Estimates from a network trained on simulations

We ran ML-r²SCAN+rVV10 with HSE06 band edges on I_Te in tetragonal CsNaTe in P4/nmm (remark: further charges may be stable) and found that its (+/0) donor level above the valence band is 2.8 eV.